Machine-learning estimates, not calculations

According to surrogate HSE06, the tungsten-vacancy pair (WAl–VO) in θ-alumina [C2/m] (remark: shallow levels aren't counted) has a charge-state transition level (-/2-) referenced to the VBM of 6.23 eV.
According to ML-HSE06, K on Si's site next to interstitial Li in α-quartz SiO2 [P3221] (remark: shallow levels aren't counted) has a charge-state transition level (+/0) referenced to the VBM of 0.97 eV.
According to ML-HSE06, Si on C's site next to a vacancy of Si in 4H-SiC [P63mc] (remark: shallow levels aren't counted) has a charge-state transition level (3+/2+) referenced to the VBM of 0.02 eV.
According to ML-HSE06, the carbon-manganese pair (C_{B}–Mn_{i}) in cubic boron nitride (remark: shallow levels aren't counted) has a charge-state transition level (3+/2+) referenced to the VBM of 1.3 eV.